Surrogate-model predictions

4H-SiC (P6_3mc, no. 186), chlorine-for-carbon substitution next to a chlorine-for-silicon substitution (Cl_C–Cl_Si)
functional: ML-HSE
remark: shallow levels aren't counted
(3+/2+) triple donor level above the valence band: 0.82 eV